Surrogate-model predictions

formula; space group; case; theory; remark; result
α-Al2O3; -; nearest-neighbour pair of interstitial K and the Be-on-Al substitution; ML-predicted HSE06; -; binding energy associated with Be_Al(0) + K_i(+1) → Be_Al–K_i(+1) 0.71 eV
polar orthorhombic HfO2; Pca21; Sr_Hf substitutional defect paired with an interstitial Be atom at nearest-neighbour distance; ML-estimated HSE06; shallow levels aren't counted; location of ε(0/-2) above the valence band edge 4.66 eV
SiGe, ordered as zinc blende (the real alloy is random); -; As substituting for Ge with C occupying one Si site as its nearest neighbour; surrogate HSE06; -; energy released by the reaction As_Ge(+1) + C_Si(0) + 2 e⁻ → As_Ge–C_Si(-1) 0.19 eV
α-quartz SiO2; -; extra N atom between lattice sites and Cu at an interstitial site side by side; ML-predicted HSE06; -; pair binding energy for a Fermi level at the valence band's top -2.52 eV
4H-SiC; -; Mg substituting for C as a nearest neighbour of substitutional P on the C site; ML-HSE06; shallow levels aren't counted; thermodynamic +2/+1 level above the valence band 0.65 eV
β-Ga2O3; -; P on O's site next to interstitial Co; estimated HSE06; -; neutral-state association energy 2.23 eV
hafnon (HfSiO4); -; Be_Hf-La_Hf pair; ML-predicted HSE06; -; binding energy of the complex formed via Be_Hf(0) + La_Hf(-1) → Be_Hf–La_Hf(-1) 1.12 eV
Hf0.5Zr0.5O2 in hafnia's polar orthorhombic form, with Hf and Zr in alternate (001) planes; -; Ag_Hf substitution paired with an yttrium atom occupying a zirconium site; ML-HSE06; -; pair binding energy (Ag_Hf(-1) + Y_Zr(-1) → Ag_Hf–Y_Zr(-2)) 0.18 eV
monoclinic ZrO2; -; complex of Lu at a Zr site and N replacing an O atom; ML-predicted HSE06; -; binding energy (positive if they attract) (Lu_Zr(-1) + N_O(-1) → Lu_Zr–N_O(-2)) -0.35 eV
wurtzite AlN; P63mc; nearest-neighbor pair of a Cl atom at an interstitial site and Zr replacing an Al atom; ML-HSE06; -; binding energy of the complex formed via Zr_Al(-1) + Cl_i(-1) → Zr_Al–Cl_i(-2) 0.82 eV
bulk 2H-MoS2; -; Mo on S's site next to Na on Mo's site; ML-HSE06; shallow levels aren't counted; depth of the -1/-2 level below the CBM 0.48 eV
InGaZnO4; P2/m; B on In's site next to Li on Zn's site, an ordered alloy; ML-predicted HSE06; -; pair binding energy (B_In(0) + Li_Zn(-1) → B_In–Li_Zn(-1)) 0.16 eV
zinc-blende GaAs; F-43m; nearest-neighbour pair of the Ni interstitial and one H atom in an interstitial position; estimated HSE06; -; pair binding energy (H_i(+1) + Ni_i(0) → H_i–Ni_i(+1)) 0.39 eV
cubic diamond (C); -; N atom at an interstitial site beside B in place of one C atom; estimated HSE06; shallow levels aren't counted; location of ε(-1/-2) above the valence band edge 4.53 eV
GeO2; -; Te in interstitial configuration with charge -2, rutile; ML-predicted r2SCAN; -; migration barrier 1.01 eV
InP; F-43m; Zr migration by the interstitial mechanism, zinc-blende, charge +2; estimated r2SCAN; -; migration barrier 1.49 eV
cubic ZnSe; -; one Li atom in place of a host Zn atom paired with Li on the Zn sublattice at nearest-neighbour distance; ML-HSE06; -; binding energy of the -2 complex -0.43 eV
hexagonal BN; -; first-neighbour pair formed by substitutional Ta on the B site and a vacancy left by a missing B atom; ML-predicted HSE06; shallow levels aren't counted; depth of the 0/-1 level below the CBM 2.44 eV
wurtzite GaN; -; nearest-neighbour configuration of an extra Fe atom between lattice sites and a single Ga interstitial; ML-estimated HSE06; shallow levels aren't counted; thermodynamic charge transition level (+3/+2) from the valence band 1.77 eV
cubic Y2O3; Ia-3; Ge on the Y sublattice as a nearest neighbour of substitutional Cl on the O site; ML-estimated HSE06; -; binding energy (positive if they attract) (Cl_O(0) + Ge_Y(-2) → Cl_O–Ge_Y(-2)) 1.83 eV
MgO; Fm-3m; As_Mg-Ga_Mg complex; surrogate HSE06; -; binding energy of the pair in charge state +3 -0.54 eV
wurtzite BeO; -; Ag in place of one Be atom paired with N at an O site; ML-estimated HSE06; shallow levels aren't counted; E(+1/0) − E_VBM 1.63 eV
diamond cubic Si; Fd-3m; nearest-neighbour pair of the Co_i defect and Te substituting for Si; surrogate HSE06; -; binding energy (positive if they attract) (between neutral defects) 0.45 eV
cubic In2O3; -; nearest-neighbor pair of an extra, interstitial Ni atom and S substituting for O; estimated HSE06; -; binding energy (positive if they attract) (between neutral defects) 0.29 eV